Calculated results with some random noise added

Calculations on the La_Hf-N_O pair in polar orthorhombic HfO2 in Pca21 with approximate HSE06 yield a fixed-charge binding energy (q = -2) of -0.49 eV.